Note: every value here is a machine-learned estimate of the named method's result; none was calculated or measured. Some random noise has been added.

With ML-r²SCAN, the segregation energy (minimum dopant energy over interface sites minus its energy within the semiconductor) for phosphorus on the Si sublattice located at the Si(111)/TiN boundary (remark: an idealized interface) is -0.95 eV.
The ML-r²SCAN value of the dopant segregation energy (positive if the dopant prefers the semiconductor interior to every interface site) for one tin atom in place of a host Si atom at the interface of Y₀.₈Sr₀.₂O₁.₄ on Si(100) (remark: an idealized interface; a learned potential made the glass) is about -0.27 eV.
In the case of the ZrMo₂/Si(111) heterointerface hosting carbon at an interstitial site (remark: an idealized interface), the segregation energy (minimum dopant energy over interface sites minus its energy within the semiconductor) from ML-r²SCAN is about -3.49 eV.
According to ML-r²SCAN, the segregation energy for the Au₂Ga (relaxed from COD 1510410)/Si(110) interface with a substitutional tin atom (remark: an idealized interface) equals -0.31 eV.
ML-r²SCAN predicts the bulk-to-interface transfer energy (dopant energy at the best interface site minus that in the semiconductor) for the Sn_Si substitutional defect where Ir meets Si(111) (remark: an idealized interface) to be 0.0 eV.
ML-r²SCAN | fluorine at an interstitial site located at the Si(100)/Zn boundary (remark: an idealized interface) | segregation energy (dopant energy at the best interface site minus that inside the semiconductor) | -1.3 eV
In the case of carbon on the Si sublattice at the junction of W and SiGe(110) (remark: an idealized interface), the segregation energy per dopant atom from ML-r²SCAN is -1.18 eV.
The segregation energy for tin on a host lattice site at the junction of Nb₃Ge and Si(111) (remark: an idealized interface), according to ML-r²SCAN, is about -0.8 eV.
Modelling one carbon atom in an interstitial position at the plane of contact between Pd (fcc) and Si(100) (remark: an idealized interface) with ML-r²SCAN, one finds that the interface segregation energy is -1.96 eV.
Result for a single hydrogen interstitial sitting between the Al₂O₃ film and the Si₃Ge(001) surface (remark: an idealized interface; a learned potential made the glass), ML-r²SCAN level, interfacial segregation energy: -1.1 eV.
For the dopant segregation energy (positive if the dopant prefers the semiconductor interior to every interface site) of the carbon interstitial in the interfacial region of Rh₂Si (Co2Si type)/Si(111) (remark: an idealized interface), ML-r²SCAN yields about -1.84 eV.
